Surrogate-model predictions

Crystal  Space group  Case  Functional  Kinetic barrier to long-range diffusion [eV]
SiC  F-43m  Sr(Si) diffusing via V(Si) with charge -4, 3C  ML-predicted r2SCAN  3.97